Estimates for ideal, clean interfaces

When MgAg(100) grown on HoTl(110) is calculated with ML-r²SCAN+rVV10, the work per unit area to separate the interface into two free surfaces is 1.86 J/m².
We ran ML-r²SCAN+rVV10 on TiCoSb(110) grown on Ba2BiSbO6(11-20) and found that its work per unit area to separate the interface into two free surfaces is 2.12 J/m².